ZnGe2I6 (Fdd2), Te on I's site by an ML model of the study of a defect (r2SCAN+rVV10, against HSE06's band edges, with one trapped carrier's self-interaction removed) (remark: further charges may be stable) -> defect formation energy at mid-gap under the most favorable growth conditions 0.2 eV
V2C on H-terminated diamond(001) by ML-DFT (r2SCAN) -> interface energy per unit area 3.4 J m⁻²
Mn2Co2NiGeSb (210) surface (Pmn2_1) by ML-RPBE -> H adsorption energy (RPBE) -0.6 eV
LaMnGa (P4/nmm) by ML-DFT (r2SCAN) -> estimated band-gap energy 0.0 eV
a-Zr0.49Ti0.44Al0.07O1.96 by ML-r2SCAN+rVV10 (remark: a learned potential made the glass) -> density 4.7 g/cm^3
SbI3(0001) with a TaC(100) overlayer by ML-r2SCAN+rVV10 with HSE06 band edges (remark: this method failed a lab check) -> Schottky barrier height for electrons -0.1 eV
Yb3Pt2Ga9 (Immm) by ML-DFT (r2SCAN) -> estimated band-gap energy 0.0 eV
TiAl3/InAlP2(001) stack by ML-DFT (r2SCAN) -> interface energy per unit area 0.7 J m⁻²
Sc5Ga3Al (11-24) surface (P6_3/mcm) by ML-DFT (r2SCAN) -> WF 3.7 eV
CuAu5Zn4 (102) surface (P4/mmm) by ML-RPBE -> DFT-RPBE CH3 adsorption energy 1.2 eV
Ca4Nb2O9 (Pbcn) by ML-r2SCAN+U+rVV10 -> modulus of rigidity (G) 59 GPa
K4Ag2BiP (Cc), neutral Bi vacancy (V_Bi), bismuth chemical potential at its upper limit by ML-DFT (r2SCAN) -> formation enthalpy 2.6 eV
Pd(111)/monolayer MoSi2N4 by ML-r2SCAN+rVV10 -> unrelaxed work of adhesion 0.6 J m⁻²
CsNa2Sn2Cl7 (Imm2) by ML-r2SCAN+rVV10 -> electron effective mass 0.5 mₑ
Ta4Ga2CN (10-13) surface (P-3m1) by ML-DFT (r2SCAN) -> surface energy σ 2.1 J m⁻²
SrZrO3/PbSn0.25Ti0.75O3 heterojunction on SrTiO3(001) by an ML model of a dielectric-dependent hybrid + SOC (remark: this method failed a lab check) -> VBO (first layer relative to the second layer) -1.4 eV
Te(10-10) on Si(110), lattice match 3 by ML-r2SCAN+rVV10 with HSE06 band edges -> VBO (film relative to the substrate) 0.5 eV
Na4Tl2Pd3Br12 (P21/m) by ML-r2SCAN+rVV10 -> K0 20 GPa
Y7ScFe2Se12O2 (I4) by ML-DFT (r2SCAN) -> E_form -2.1 eV/atom
Ir2Si on AlP(001) by ML-DFT (r2SCAN) -> interface energy per unit area 0.7 J m⁻²
KCl(110) on HgCdTe2(100) [zincblende (110)] by ML-r2SCAN+rVV10 with HSE06 band edges -> VBO (film relative to the substrate) -3.3 eV
MgZn3Co3Ge4Ru (Fddd) by ML-r2SCAN+rVV10 -> K0 137 GPa
CsICl2(10-11) on CaTiO3(010) by ML-r2SCAN+rVV10 with HSE06 band edges -> VBO (film relative to the substrate) 0.7 eV
InAlSi2S6 (112) surface (I4/mcm), from the bulk band edges by ML-hybrid DFT (HSE06) -> VBM depth below vacuum 6.6 eV